Estimates from a network trained on simulations for possibly hypothetical materials.

1. Ca₂PbSe₃ [#71]: ML-r²SCAN+rVV10, with PBEsol+U's ε∞ static dielectric constant 33.8
2. Sr₂Nb₂O₇ (010) (Cmc2₁) grown on PtP₂ (110) (Pa-3): ML-r²SCAN+rVV10 (remark: this method failed a lab check) work of separation 0.77 J/m²
3. K₆Ag₃GaSb₄ [#2], Ag vacancy: ML-r²SCAN+rVV10 with HSE06 band edges (remark: further charges may be stable) transition level above valence band (0/-1) 0.43 eV
4. LaCo₂AlO₅ [#1]: ML-r²SCAN+U electron effective mass 2.27 m_e
5. amorphous 81.2SiO2·14.6TiO2·4.2Al2O3: ML-r²SCAN with HSE06's shift (remark: a learned potential made the glass; this method failed a lab check) predicted Tauc gap 4.82 eV
6. SrPt3P [I4mm], (001) surface: an ML model of the study of adsorption in HSE06+D4 (starting from r²SCAN's structures) adsorption energy of H by HSE06+D4 -0.80 eV
7. SiC (111)B (F-43m) deposited on ZnO (11-20) (P6₃mc): ML-r²SCAN+rVV10 with HSE06 band edges valence offset (film less substrate) 1.43 eV
8. monolayer MoS₂/TiSe₂ interface: ML-r²SCAN+rVV10 with HSE06 band edges (remark: this method failed a lab check) electron barrier 1.24 eV
9. Mg6SnO8 [Fm-3m], interstitial Sn: ML-r²SCAN with HSE06 band edges (remark: further charges may be stable) transition level above valence band (0/-1) 5.07 eV
10. Ir₁₅AlSn₄(115) [#123]: ML-RPBE adsorption energy of N by RPBE -0.36 eV
11. LaGaO₃/PbTiO₃ heterostructure grown on LaAlO₃(001): an ML model of a dielectric-dependent hybrid + spin-orbit coupling (remark: this method failed a lab check) electron barrier from the first layer into the second -2.11 eV
12. lanthanum tetraboride [#127]: ML-r2SCAN predicted band gap 0.00 eV